Machine-learning estimates for real and hypothetical materials (not calculations).

La2Ir2Al (Cmce); ML-r2SCAN meta-GGA; resistivity at 300 K 138 μΩ cm
Zr₆Ga₂TeP₃ (P6̄2m); ML-r2SCAN meta-GGA; resistivity at 300 K 48 μΩ cm
Mg₃Ga₈B₂C₇ (Pm); ML-r2SCAN meta-GGA; resistivity at 300 K 29.4 μΩ cm
NbAl₂V₂AgPt (Ama2); ML-PBEsol+SOC; resistivity at 300 K 106 μΩ cm
Ta₄Be₃N₅O (Pm3̄m); ML-r2SCAN meta-GGA; resistivity at 300 K 34.6 μΩ cm
ZrW₂ (Amm2); ML-r2SCAN meta-GGA; resistivity at 300 K 14.6 μΩ cm
SbPd₂AuMg (I4/mmm); ML-r2SCAN meta-GGA; resistivity at 300 K 18.6 μΩ cm
Zr₂Ga (Pnma); ML-r2SCAN meta-GGA; resistivity at 300 K 92 μΩ cm